Machine-learning estimates for possibly hypothetical materials.

When RbFeSiO4 (P2_1, no. 4) is calculated with ML-r²SCAN+U, the effective mass (holes) is 9.1 mₑ.
When thallium silver tantalum selenide (TlAg2TaSe4) (P1, no. 1) is calculated with ML-r²SCAN+rVV10, the effective mass (holes) is 0.91 mₑ.
We ran ML-r2SCAN on potassium zinc gallium oxide (KZnGaO3) (P-1, no. 2) and found that its effective mass (holes) is 4.0 mₑ.
We ran ML-r²SCAN+rVV10 on C8H16B2BaO4 (Ccce, no. 68) and found that its effective mass (holes) is 6.6 mₑ.
We ran ML-r²SCAN+U+rVV10 on magnesium zinc nickel oxide (MgZnNi3O8) (R-3m, no. 166) and found that its effective mass (holes) is 2.94 mₑ.
We ran ML-r²SCAN+U on Li2GeMn3O8 (P63mc) and found that its effective mass (holes) is 4.0 mₑ.
When CeCuSiSeO3 (P-1, no. 2) is calculated with ML-r2SCAN, the effective mass (holes) is 13.6 mₑ.
When Rb2SiCl5F (I4mm, no. 107) is calculated with ML-r²SCAN+rVV10, the effective mass (holes) is 1.91 mₑ.